# Approximate values from a learned model for possibly hypothetical materials

formula  space group  case  theory  remark  result
(001) Ba4Al2Te2S5 surface  P4/mbm  -  ML-r2SCAN+rVV10  -  surface energy σ 0.69 J/m^2
RbLuS2(10-14)/trigonal GeO2(10-11) junction  -  -  ML-r2SCAN+rVV10 with HSE06 band edges  -  valence-band edge of RbLuS2 above that of GeO2 3.01 eV
CsKSnSe2S  C2/m  -  ML-r2SCAN+rVV10  -  electron effective mass 0.56 m_e
Ge0.24Te0.28S0.48 glass  -  -  ML-r2SCAN with HSE06's shift  a learned potential made the glass; this method failed a lab check  estimated optical band gap (Tauc) 1.22 eV
junction between β-Al1.25In0.25Ga0.5O3 and β-Al1.5In0.25Ga0.25O3, pseudomorphic on β-Al1.25Ga0.75O3(010)  -  -  an ML model of a dielectric-dependent hybrid with spin–orbit coupling  this method failed a lab check  conduction-band edge of β-Al1.5In0.25Ga0.25O3 above that of β-Al1.25In0.25Ga0.5O3 0.24 eV
Sr6Ca5  Immm  -  ML-r2SCAN meta-GGA  -  estimated E_gap 0.00 eV
CuGeAsTe  R3m  neutral Ge vacancy, Ge-rich  ML-r2SCAN+rVV10  -  formation energy E_f 0.91 eV
BaZrO3/BiAl0.25Sc0.75O3 on PrScO3(001)  -  -  an ML model of a dielectric-dependent hybrid with spin–orbit coupling  this method failed a lab check  valence-band edge of BaZrO3 above that of BiAl0.25Sc0.75O3 -1.22 eV
TiAl(101) on Li2O(111) (antifluorite structure)  -  -  ML-r2SCAN+rVV10 with HSE06 band edges  -  n-type barrier height 4.85 eV
bilayer FeBr2  -  -  ML-r2SCAN+rVV10  this method failed a lab check  work of separation W_sep 0.214 J/m^2
C49-TiSi2/AlN(0001) stack  -  -  ML-r2SCAN with HSE06 band edges  this method failed a lab check  n-type barrier height 2.62 eV
LaAlO3/CaHfO3 on SrTiO3(001)  -  -  an ML model of a dielectric-dependent hybrid with spin–orbit coupling  this method failed a lab check  valence-band edge of LaAlO3 above that of CaHfO3 0.40 eV
PaMnVFe4O12  I-4m2  -  ML-r2SCAN+U  -  formation energy from the elements -2.22 eV per atom
BaRuGeB2  C2/c  -  ML-r2SCAN meta-GGA  -  shear modulus μ 50 GPa
Tl6Cu3SbAs2S12  I-4  nickel dopant on a copper site  ML-HSE06 hybrid DFT  further charges may be stable  charge-state transition level (0/+) referenced to the VBM 0.72 eV
ML SnO/Au(111) interface  -  -  ML-r2SCAN+rVV10 with HSE06 band edges  this method failed a lab check  n-type barrier height 1.49 eV
Ba2Yb2O5  Ima2  Ba migration by the vacancy mechanism, charge: 2, path: the easiest  ML-r2SCAN on a learned potential's paths  -  migration barrier 1.37 eV
Nb2TaC2  C2/c  (11-1) surface  ML-r2SCAN meta-GGA  -  E_vac − E_F 3.51 eV
Fe5AlB2  I4/mcm  -  ML-r2SCAN meta-GGA  -  shear modulus μ 110 GPa
C20H26Br4O6  I4  -  ML-r2SCAN+rVV10  -  effective mass of holes 9.9 m_e
Na6Cd9SiSnS22  P-1  -  ML-r2SCAN+rVV10  -  bulk modulus K 37.5 GPa
ML BiOI/IrO2(110) interface  -  -  ML-r2SCAN+rVV10  -  unrelaxed separation energy per unit area 0.72 J/m^2
BaTe6Cl3  R-3c  -  ML-HSE06 hybrid DFT  -  estimated E_gap 0.00 eV
Ag (silver)  I4/mmm  isolated La solute atom  ML-r2SCAN meta-GGA  -  solution enthalpy referenced to the pure solute element -0.20 eV